Tb2OSCl2 (space group P63/m) / ML-DFT-r2SCAN / electron band mass: 1.7 m₀
BeTeSe2 (space group P42/mmc) / ML-DFT-HSE06 / predicted band-gap energy: 0.1 eV
La8BAl7O24 (space group R-3, No. 148) / ML-DFT-HSE06 / electronic dielectric constant: 4.1
a-SiO2/(Ge,Na)Ox/a-HfO2 (Ge:Na = 50:50 in the interlayer) / ML-DFT-r2SCAN (remark: a learned potential made the glass; this method failed a lab check; the HfO2 is largely crystalline) / change in threshold voltage: -0.87 V
UY2Sr3Sb6 (space group C2/m, No. 12) / ML-r2SCAN+rVV10 (remark: without LO-TO splitting) / maximum zone-center phonon frequency (no LO-TO splitting): 176 cm⁻¹
Ru2AlY2(100) surface (space group P4/mbm, No. 127) / ML-DFT-r2SCAN / surface formation energy: 1.5 J/m2
BaGaBO3F2 (space group P6_3/m, No. 176), K_Ba, defect formation energy minimized over growth conditions / ML-r2SCAN with HSE06 band edges (remark: further charges may be stable) / formation energy (EF = Eg/2): -0.1 eV
Ga5AlHfSi2Ge (space group Pm, No. 6) / ML-DFT-r2SCAN / enthalpy of formation: -0.1 eV/atom